Machine-learning estimates, not calculations

* zinc-blende Si0.5Ge0.5, Si-site B neighboring an interstitial C atom, ordered arrangement of the alloy atoms: surrogate HSE pair binding energy (B_Si^{-} + C_i^{0} ⇌ (B_Si-C_i)^{-}, positive = bound) 0.77 eV
* cubic boron arsenide, As-site Cl neighboring As-site F: ML-HSE pair binding energy (Cl_As^{0} + F_As^{0} ⇌ (Cl_As-F_As)^{0}, positive = bound) 1.68 eV